Estimates for ideal, clean interfaces

Within surrogate r²SCAN+rVV10, the RuAl (110)/β-NaFeO2-structured LiGaO2 (100) interface (remark: this method failed a lab check: a work of adhesion's change between two substrates) is found to have an interface separation energy of 1.91 J/m^2.

Within surrogate r²SCAN+rVV10, a MgCu2-type YNi2 (100)/cubic ZrO2 (110) junction (remark: this method failed a lab check: work of separation) is found to have a work of separation per unit area of 2.02 J/m^2.

Within surrogate r²SCAN+rVV10, a tetragonal GeO2 (110)/cubic CsBr (110) junction is found to have a work of separation per unit area of 0.58 J/m^2.

Within surrogate r²SCAN+rVV10, a cubic ZrN (100)/TiSi2 (001) (Cmcm) junction is found to have a work of separation per unit area of 1.96 J/m^2.

Within surrogate r²SCAN+rVV10, Pm-3m PrCd(100) on Pm-3m PbTiO3(110) (remark: this method failed a lab check: work of separation) is found to have a work of separation per unit area of 2.85 J/m^2.

a hexagonal HfB2 (10-11)/orthorhombic BaPdS2 (110) junction was studied in surrogate r²SCAN+rVV10 (remark: this method failed a lab check: work of separation), where its work of separation per unit area equals 1.43 J/m^2.

Within surrogate r²SCAN+rVV10, a cubic Ir (110)/cubic Rb2Te (111) junction (remark: this method failed a lab check: work of separation) is found to have a work of separation per unit area of 1.09 J/m^2.

an orthorhombic TiGe2 (010)/trigonal Ag2BaS2 (0001) junction was studied in surrogate r²SCAN+rVV10 (remark: this method failed a lab check: work of separation), where its work of separation per unit area equals 0.95 J/m^2.

Within surrogate r²SCAN+rVV10, a cubic PbTe (100)/thortveitite-type In2Si2O7 (010) junction is found to have a work of separation per unit area of 0.92 J/m^2.

a cubic HfC (100)/eulytine-type Bi4Ge3O12 (100) junction was studied in surrogate r²SCAN+rVV10 (remark: this method failed a lab check: work of separation), where its work of separation per unit area equals 1.42 J/m^2.

the Mo (110)/antifluorite-structured Li2O (110) interface was studied in surrogate r²SCAN+rVV10 (remark: this method failed a lab check: a work of adhesion's change between two substrates), where its interface separation energy equals 1.57 J/m^2.

a hexagonal CuS (0001)/orthorhombic Pd2B (110) junction was studied in surrogate r²SCAN+rVV10, where its work of separation per unit area equals 1.65 J/m^2.

Within surrogate r²SCAN+rVV10, a β-Li3Sb (110)/cubic MgSe (100) junction is found to have a work of separation per unit area of 0.54 J/m^2.

Within surrogate r²SCAN+rVV10, a hexagonal AlN (10-10)/monoclinic CaGa4O7 (100) junction is found to have a work of separation per unit area of 3.04 J/m^2.

Within surrogate r²SCAN+rVV10, a hexagonal V2AlC (0001)/cubic SrS (100) junction (remark: this method failed a lab check: work of separation) is found to have a work of separation per unit area of 1.31 J/m^2.

Pm-3m TlCl(110) on Fm-3m PbTe(110) was studied in surrogate r²SCAN+rVV10, where its work of separation per unit area equals 0.45 J/m^2.

Within surrogate r²SCAN+rVV10, F-43m InP(100) on P-42m AgIn5Se8(001) is found to have a work of separation per unit area of 1 J/m^2.

Within surrogate r²SCAN+rVV10, the Be (0001)/B-type pentoxide-structured Ta2O5 (110) interface (remark: this method failed a lab check: a work of adhesion's change between two substrates) is found to have an interface separation energy of 1.07 J/m^2.

Within surrogate r²SCAN+rVV10, a FeB-type ZrGe (001)/AlB2-type ThNi2 (0001) junction is found to have a work of separation per unit area of 3.6 J/m^2.

a trigonal Ta2C (01-11)/cubic YPt3 (111) junction was studied in surrogate r²SCAN+rVV10, where its work of separation per unit area equals 3.59 J/m^2.

Fm-3m Ag(110) on Im-3m Cr(110) was studied in surrogate r²SCAN+rVV10, where its work of separation per unit area equals 2.88 J/m^2.

P63/mmc ZrNi3(10-10) on Pmmn Cu3Sn(001) was studied in surrogate r²SCAN+rVV10, where its work of separation per unit area equals 3.52 J/m^2.

Pnma IrSi(101) on P-6m2 LiPd(10-11) was studied in surrogate r²SCAN+rVV10, where its work of separation per unit area equals 2.86 J/m^2.

Im-3m W(100) on R-3m PtCoO2(11-20) was studied in surrogate r²SCAN+rVV10, where its work of separation per unit area equals 4.29 J/m^2.